All values below are estimates from a machine-learned model of what the named method would give, not calculations or measurements. Some random noise has been added.

With surrogate r2SCAN, the best-site segregation energy for the F_i defect at the interface that Si(111) forms with Ti2Ga3 (remark: an idealized interface) is -1.6 eV.
Surrogate r2SCAN predicts the energy of segregation (dopant at the optimal interface site minus dopant in the semiconductor) for the PdSn/Si(111) interface with a single Sc interstitial (remark: an idealized interface) to be -2.2 eV.
Method: surrogate r2SCAN; property: dopant segregation energy; structure: the Re2P (relaxed from COD 9009204)/Si(001) heterointerface hosting Al at an interstitial site (remark: an idealized interface); value: -2.42 eV.
In surrogate r2SCAN, the bulk-to-interface segregation energy associated with one S atom in an interstitial position at the interface that SiGe(001) forms with V3Ge (remark: an idealized interface) is -2.23 eV.
